| compound | symmetry | case | theory | remark | result |
|---|---|---|---|---|---|
| SiIn3 | Pm-3m | (210) surface | ML-PBEsol | - | work function 4.07 eV |
| orthorhombic Al3GaN4 | Pmn2_1, No. 31 | nitrogen-on-gallium antisite (N_{Ga}) | ML-DD-RSH-CAM | further charges may be stable | transition level ε(0/−) measured from the VBM 3.05 eV |
| monoclinic LiRbF2 | C2/c, No. 15 | - | ML-r2SCAN | - | estimated electronic band gap 7.27 eV |
| C2/m As2Te3(100) on P3121 Te(10-10) | - | - | ML-r2SCAN+rVV10 | this method failed a lab check | interfacial work of separation 0.27 J/m^2 |
| hexagonal InP | P6_3mc, No. 186 | (21-30) slab, from the bulk band edges | ML-HSE06 | - | ionization energy 5.53 eV |
| triclinic Cu4Zn3Fe | P1, No. 1 | - | ML-r2SCAN | - | plasma frequency ω_p 5.28 eV |
| tetragonal CaGeO3 | I4/mcm, No. 140 | (211) slab | ML-r2SCAN | - | ionization energy 6.76 eV |
| MgLu3(PO4)4 | Pm | - | ML-r2SCAN+U | - | CBM effective mass 6.5 mₑ |
| glassy Si0.72Al0.28O0.523N0.891 | - | - | ML-r2SCAN with HSE06's shift | a learned potential made the glass; this method failed a lab check | estimated Tauc bandgap E_g 4.97 eV |
| monoclinic MnH2S2 | C2/m, No. 12 | - | ML-r2SCAN+rVV10 | - | estimated electronic band gap 0.49 eV |
| tetragonal UK2O4 | I4/mmm, No. 139 | substitutional niobium impurity at the uranium site (Nb_{U}) | ML-DD-RSH-CAM | further charges may be stable | transition level ε(0/−) measured from the VBM 3.03 eV |
| BeAl4S7 | P-1 | neutral Be vacancy, Be-rich | ML-r2SCAN+rVV10 | - | energy of formation 4.01 eV |